Surrogate-model predictions

With ML-r²SCAN+rVV10, we obtain for the Ti3AlN (100) (Pm-3m)/tin dioxide (100) (P4_2/mnm) interface (remark: this method failed a lab check: work of separation) a work of separation of 3.6 J/m2. Calculations on the PdCoO2 (01-12) (R-3m)/barium hexafluoronickelate(IV) (11-20) (R-3m) interface with ML-r²SCAN+rVV10 (remark: this method failed a lab check: work of separation) yield a work of separation of 1.4 J/m2. With ML-r²SCAN+rVV10, we obtain for Fm-3m Ag(110) on P42/mnm TaO2(100) a work of separation of 0.6 J/m2. Calculations on Pnma PdSi(101) on I-42m Cu2CdGeTe4(001) with ML-r²SCAN+rVV10 (remark: this method failed a lab check: work of separation) yield a work of separation of 1.1 J/m2.